{"formula": "In11Co9Sn4Bi2P12", "sg": "Pm", "xc": "ML-r2SCAN", "bare plasma frequency ωpl [eV]": 2.24}
{"formula": "NaTaO3–BaSnO3 heterointerface, coherently strained to (001)-oriented LaScO3", "xc": "an ML model of a dielectric-dependent hybrid + spin-orbit coupling", "remark": "this method failed a lab check", "valence band offset Ev(NaTaO3) − Ev(BaSnO3) [eV]": 0.44}
{"formula": "Zn8O5(SbO4)2", "sg": "C2/m, No. 12", "xc": "ML-r2SCAN", "effective mass of a hole (m*h) [m_0]": 2.53}
{"formula": "Y2TeSe2(10-17) surface", "sg": "R-3m, No. 166", "xc": "ML-r2SCAN+rVV10", "surface formation energy [J m-2]": 0.46}